README: all listed values are machine-learned estimates of what the stated method would give and should not be cited as calculations or measurements. Some random noise has been added.

Estimated cluster binding energy (isolated neutral vacancy and dopants minus the neutral cluster) for a cluster of three Ge and one Sn substituted next to a vacancy in silicon (Si) (surrogate HSE): 2.94 eV.
Density functional theory with surrogate HSE puts the binding energy (positive if they attract) (between neutral defects) for a defect pair of zinc on a lattice site and chlorine on a lattice site in germanium at 1.4 eV.
Our surrogate HSE estimate of the association energy (neutral pair from neutral constituents, positive = bound) for silicon-site fluorine paired with silicon-site vanadium in zincblende SiGe (atomically ordered alloy) is about 0.8 eV.
Checked the surrogate HSE incremental interstitial binding energy for the complex formed when B at an interstitial site joins a cluster of two C substituted next to a vacancy in Si (remark: all defects neutral) and got 4.8 eV.
For interstitial Co next to interstitial Zn in diamond-cubic Ge (Fd-3m), surrogate HSE gives the binding energy (positive if they attract) (between neutral defects) as 1.1 eV.
We consider B on Ge's site next to interstitial B in zinc-blende SiGe (F-43m, an ordered alloy), for which the surrogate HSE pairing energy (neutral pair from neutral constituents, positive means attraction) is 2.20 eV.
The surrogate HSE value of the pair binding energy for neutral pair from neutral constituents (positive = bound) for F on Si's site next to Ti on Si's site in diamond cubic Si (Fd-3m) is about 2.6 eV.
Result for the SnInV complex in Si-I, surrogate HSE level, total complex binding energy (summed formation energies of the neutral constituents minus that of the neutral cluster): 2.8 eV.
Surrogate HSE puts the complex binding energy for neutral defects (positive = bound) for a substitutional tin atom paired with a substitutional arsenic atom in α-germanium at about 0.22 eV.
Property: total neutral-cluster binding energy; system: a single P2BiV defect in diamond-cubic Ge (Fd-3m, #227); surrogate HSE value: about 4.5 eV.
When Ru on Si's site next to vanadium on Si's site in zinc-blende SiGe (F-43m, an ordered alloy) is treated with surrogate HSE, the association energy (neutral defects, > 0 is attractive) is about 1.20 eV.
For the W_Si-Ta_i complex in zinc-blende SiGe (ordered alloy), we find the surrogate HSE association energy (neutral pair from neutral constituents, positive = bound) to be 2.36 eV.
The predicted complex binding energy (neutral pair from neutral constituents, positive if bound) for the complex formed by a Ge vacancy and vanadium at a substitutional site in Ge (germanium), using surrogate HSE, is about 2.1 eV.
Entry for a vanadium dopant on a germanium site complexed with a magnesium dopant on a silicon site in zinc blende Si0.5Ge0.5 (an ordered alloy): surrogate HSE binding energy Eb (neutral defects, energy released on pairing) = about 1.7 eV.
